* rhombohedral Al2RhY [R3m, no. 160]: ML-r2SCAN meta-GGA elastic constant (C13) 58 GPa
* monoclinic CoBiMn2O6 [P21/c, no. 14]: ML-r2SCAN meta-GGA elastic constant (C13) 105 GPa
* rhombohedral Hf2AsO2 [R-3m, no. 166]: ML-r²SCAN+rVV10 elastic constant (C13) 96 GPa
* monoclinic Ga2Sc8O3 [C2/m, no. 12]: ML-r2SCAN meta-GGA elastic constant (C13) 56 GPa
* hexagonal AuPd2Ti4Hf4 [P6322, no. 182]: ML-r²SCAN+rVV10 elastic constant (C13) 101 GPa
* orthorhombic Ni2YSbN [Cmcm, no. 63]: ML-r2SCAN meta-GGA elastic constant (C13) 107 GPa
* Mg3Ga2Sn7Pd21Ru3 [R3m]: ML-r2SCAN meta-GGA elastic constant (C13) 108 GPa
* tetragonal Ru4Y3Sc [P4/mmm, no. 123]: ML-r2SCAN meta-GGA elastic constant (C13) 82 GPa
* orthorhombic VCu2CsSe4 [Ama2, no. 40]: ML-r2SCAN meta-GGA elastic constant (C13) 12 GPa
* tetragonal Au6Pt2Pd2Sn3HfLu6 [P42/mnm, no. 136]: ML-r2SCAN meta-GGA elastic constant (C13) 94 GPa
* orthorhombic PdIr4Cu13Mg2 [Pmmm, no. 47]: ML-r2SCAN meta-GGA elastic constant (C13) 134 GPa
* triclinic VZr11O24 [P1, no. 1]: ML-r²SCAN+U elastic constant (C13) 137 GPa
* monoclinic IrSnLa4Te2 [P2/m, no. 10]: ML-r²SCAN+rVV10 elastic constant (C13) 46 GPa
* rhombohedral Cr4Cu3S8 [R3m, no. 160]: ML-r²SCAN+rVV10 elastic constant (C13) 63 GPa
* Pt2BiTe [P-6m2]: ML-r2SCAN meta-GGA elastic constant (C13) 95 GPa
* orthorhombic Sc2SiSe5 [Fddd, no. 70]: ML-r²SCAN+rVV10 elastic constant (C13) 23 GPa
* triclinic C14H14B2N2NiO8S4 [P-1, no. 2]: ML-r²SCAN+rVV10 elastic constant (C13) 15 GPa
* MgAlGa6 [P-6m2]: ML-r2SCAN meta-GGA elastic constant (C13) 53 GPa
* monoclinic WInSr2O6 [P21/c, no. 14]: ML-r²SCAN+U elastic constant (C13) 113 GPa
* trigonal NdLi2CsAs2 [P-3m1, no. 164]: ML-r2SCAN meta-GGA elastic constant (C13) 16 GPa
* triclinic Ti2ZrCaO7 [P-1, no. 2]: ML-r2SCAN meta-GGA elastic constant (C13) 108 GPa
* tetragonal RuNi4Ti5 [P4/mmm, no. 123]: ML-r2SCAN meta-GGA elastic constant (C13) 142 GPa
* GaCoCu2Ag11 [P-62m]: ML-r2SCAN meta-GGA elastic constant (C13) 79 GPa
* rhombohedral Th3Na2B3C6 [R-3m, no. 166]: ML-r2SCAN meta-GGA elastic constant (C13) 31 GPa
* Ba6BiIn2N [C2/m]: ML-r2SCAN meta-GGA elastic constant (C13) 14 GPa
* tetragonal BiCu9Mn2 [P4/mmm, no. 123]: ML-r2SCAN meta-GGA elastic constant (C13) 104 GPa
* hexagonal Mn3AgCa3Ge2 [P-62m, no. 189]: ML-r2SCAN meta-GGA elastic constant (C13) 40 GPa
* hexagonal In5IrCa3 [P-62m, no. 189]: ML-r2SCAN meta-GGA elastic constant (C13) 41 GPa
* tetragonal Ta4K3RbO12 [P4/mmm, no. 123]: ML-r2SCAN meta-GGA elastic constant (C13) 84 GPa
* tetragonal Pt2CaGe2 [P4/nmm, no. 129]: ML-r2SCAN meta-GGA elastic constant (C13) 110 GPa
* tetragonal MgCdGe2As4 [I-4, no. 82]: ML-r²SCAN+rVV10 elastic constant (C13) 50 GPa
* monoclinic Ru2PdSc8 [C2/m, no. 12]: ML-r2SCAN meta-GGA elastic constant (C13) 64 GPa